compound; theory; remark; mass density (ρ) [g/cm³]
a-TiAgSe (atomic ratio Ti:Ag:Se = 27:13:60); ML-r²SCAN+rVV10; a learned potential made the glass; 5.2
a-Si–Ta–P–O (12.1 at.% Si, 10 at.% Ta, 8.2 at.% P and 69.7 at.% O); ML-r²SCAN+rVV10; a learned potential made the glass; 4.1
amorphous FeZrGaMo alloy (atomic ratio Fe:Zr:Ga:Mo = 60:18:15:7); ML-r2SCAN; a learned potential made the glass; 7.6
amorphous In8Ag12Se58Te22; ML-r²SCAN+rVV10; a learned potential made the glass; 5.6
a-CuSi (atomic ratio Cu:Si = 52:48); ML-r2SCAN; a learned potential made the glass; 5.6
a-BaSiSbSe (atomic ratio Ba:Si:Sb:Se = 13:15:9:63); ML-r²SCAN+rVV10; a learned potential made the glass; 4.4
amorphous Si48Te44La8 oxide; ML-r²SCAN+rVV10; a learned potential made the glass; 4.2
amorphous NbMoIr alloy (atomic ratio Nb:Mo:Ir = 39:38:23); ML-r2SCAN; a learned potential made the glass; 11.6
amorphous Zr64S25Hf11 oxynitride with 46% N; ML-r²SCAN+rVV10; a learned potential made the glass; 5.7
a-YZnSeS (atomic ratio Y:Zn:Se:S = 33:30:31:6); ML-r²SCAN+rVV10; a learned potential made the glass; 5.3
a-Al–Ti–Hf–O (14.3 at.% Al, 10.7 at.% Ti, 10.7 at.% Hf and 64.3 at.% O); ML-r²SCAN+rVV10; a learned potential made the glass; 5.6
amorphous Si80Y11Ca9 oxynitride with 46% N; ML-r²SCAN+rVV10; a learned potential made the glass; 3.1
a-La–Al–Ta–Ca–O (21 at.% La, 11.7 at.% Al, 3.9 at.% Ta, 2.3 at.% Ca and 61.1 at.% O); ML-r²SCAN+rVV10; a learned potential made the glass; 5.6
a-YGeAs (atomic ratio Y:Ge:As = 49:17:34); ML-r²SCAN+rVV10; a learned potential made the glass; 5.3
a-Co0.45B0.42P0.13; ML-r2SCAN; a learned potential made the glass; 6.6
a-AlGeAsSe (atomic ratio Al:Ge:As:Se = 14:22:30:34); ML-r²SCAN+rVV10; a learned potential made the glass; 4.5
a-Sc–Si–Ge–O (20.2 at.% Sc, 13.6 at.% Si, 2.9 at.% Ge and 63.3 at.% O); ML-r²SCAN+rVV10; a learned potential made the glass; 3.3
a-Zr–Y–O–N (21.4 at.% Zr, 20.6 at.% Y, 26.7 at.% O and 31.3 at.% N); ML-r²SCAN+rVV10; a learned potential made the glass; 5.3
a-WNiB (atomic ratio W:Ni:B = 13:9:78); ML-r2SCAN; a learned potential made the glass; 8.1
a-ZrTeS (atomic ratio Zr:Te:S = 10:41:49); ML-r²SCAN+rVV10; a learned potential made the glass; 4.3
amorphous Sn52Ge25In19Si4 oxide; ML-r²SCAN+rVV10; a learned potential made the glass; 6.0
a-Ti–Zr–O–N (34 at.% Ti, 5.1 at.% Zr, 26.8 at.% O and 34.1 at.% N); ML-r²SCAN+rVV10; a learned potential made the glass; 4.4
a-In–W–Al–Ga–O (25.5 at.% In, 5.2 at.% W, 3.7 at.% Al, 2.6 at.% Ga and 63.1 at.% O); ML-r²SCAN+rVV10; a learned potential made the glass; 6.6
a-Hf–Ti–Nb–O (17.2 at.% Hf, 14.6 at.% Ti, 1.3 at.% Nb and 66.9 at.% O); ML-r²SCAN+rVV10; a learned potential made the glass; 7.0
amorphous FeYCa alloy (atomic ratio Fe:Y:Ca = 62:24:14); ML-r2SCAN; a learned potential made the glass; 5.0
amorphous B35Si35Al30 oxynitride with 28% N; ML-r²SCAN+rVV10; a learned potential made the glass; 2.5
a-GaAsSe (atomic ratio Ga:As:Se = 5:67:28); ML-r²SCAN+rVV10; a learned potential made the glass; 4.7
a-Zn–Te–Ga–Zr–O (20.1 at.% Zn, 12.3 at.% Te, 6.2 at.% Ga, 2.5 at.% Zr and 58.9 at.% O); ML-r²SCAN+rVV10; a learned potential made the glass; 5.5
amorphous MoBaCoW alloy (atomic ratio Mo:Ba:Co:W = 56:28:11:5); ML-r2SCAN; a learned potential made the glass; 7.0
a-GeSiTeS (atomic ratio Ge:Si:Te:S = 3:12:42:43); ML-r²SCAN+rVV10; a learned potential made the glass; 3.9
a-Sr–Ge–Al–O (28.5 at.% Sr, 9.2 at.% Ge, 6.1 at.% Al and 56.1 at.% O); ML-r²SCAN+rVV10; a learned potential made the glass; 4.4
a-Hf–Al–Ti–O (18.3 at.% Hf, 10.9 at.% Al, 6 at.% Ti and 64.9 at.% O); ML-r²SCAN+rVV10; a learned potential made the glass; 7.0